{"compound": "amorphous Ti–Si–O (26.7 at.% Ti, 6.7 at.% Si and 66.7 at.% O)", "method": "an ML model of a learned potential", "density [g/cm³]": 3.80}
{"compound": "amorphous GeAsSbSe (atomic ratio Ge:As:Sb:Se = 23:18:8:51)", "method": "an ML model of a learned potential", "density [g/cm³]": 4.51}
{"compound": "amorphous Si73Sc18La9 oxide", "method": "an ML model of a learned potential", "density [g/cm³]": 2.81}
{"compound": "amorphous GeAsTeS (atomic ratio Ge:As:Te:S = 24:22:10:44)", "method": "an ML model of a learned potential", "density [g/cm³]": 3.53}